A fitted model's guesses for real and hypothetical materials (not first-principles results)

ML-r²SCAN+rVV10 with HSE06 band edges run on monolayer arsenene on Au(111) (remark: this method failed a lab check) finished: Ec − EF at the interface = 0.71 eV
ML-r²SCAN+rVV10 run on Ti3C2Cl2/single-layer GeSe contact finished: unrelaxed W_sep = 0.27 J/m2
ML-r²SCAN+rVV10 run on cubic Pb2PoTe in Fd-3m finished: static dielectric constant = 186
ML-DFT (r2SCAN) run on monoclinic PtSr2TeO6 in C2/m finished: high-frequency dielectric constant ε∞ (r2SCAN) = 4.43
ML-DFT (r2SCAN) run on orthorhombic RhCa3Ge3 (130) in Cmcm finished: WF = 3.37 eV
ML-DFT (r2SCAN) run on orthorhombic InTlO3 in Pnma finished: modulus of rigidity = 58 GPa
ML-DFT (r2SCAN) run on tetragonal Co2Ba3O6 in I4/mmm (remark: without LO-TO splitting) finished: top zone-centre optical mode = 542 cm⁻¹
ML-r²SCAN with HSE06 band edges run on Si (100) with a ScPd2Ga overlayer (remark: this method failed a lab check) finished: Ec − EF at the interface = 0.34 eV
ML-r²SCAN with HSE06's shift run on a-Y0.48Hf0.37Ta0.15O1.835 (remark: a learned potential made the glass; this method failed a lab check) finished: estimated optical band gap Eg from the Tauc plot = 5.14 eV
an ML model of the study of a defect (r²SCAN+rVV10, against HSE06's band edges, with one trapped carrier's self-interaction removed) run on Rb3K3Sn2O3I4 in P-3m1, Te on I's site (remark: further charges may be stable) finished: ΔHf of the defect at EF = E_VBM + Eg/2 in its most favorable growth limit = 0.22 eV
ML-DFT (r2SCAN) run on tetragonal Pt12MoSc3 in P4/mmm finished: formation energy per atom = -0.90 eV per atom
ML-DFT (r2SCAN) run on tetragonal SnBeLi2Se4 in I-4 finished: hole effective mass = 0.81 m_e